Surrogate-model predictions

crystal & functional & remark & work per unit area to separate the interface into two free surfaces [J/m^2] \\
\hline
Fm-3m TbAs(100) on Pm-3m YPd3(100) & ML-r²SCAN+rVV10 & - & 2.8 \\
P213 RhSi(111) on R-3 CaPtF6(01-12) & ML-r²SCAN+rVV10 & this method failed a lab check: work of separation & 0.9 \\
SrCu$_2$O$_2$(100)/Ca$_2$SnO$_4$(010) junction & ML-r²SCAN+rVV10 & - & 1.3 \\
Co$_2$AlSi$_2$(0001)/CuAu(001) junction & ML-r²SCAN+rVV10 & - & 3.4 \\
Pa-3 ZnSe2(100) on Im-3 IrAs3(100) & ML-r²SCAN+rVV10 & - & 0.9 \\
I-42m Cu2CdSnS4(001) on Fd-3m C(100) & ML-r²SCAN+rVV10 & - & 2 \\
Co$_2$FeAl(110)/NbAs$_2$(20$\bar{1}$) junction & ML-r²SCAN+rVV10 & - & 2.9 \\
Pm-3m YPt3(100) on R3m InSe(0001) & ML-r²SCAN+rVV10 & this method failed a lab check: work of separation & 1.1 \\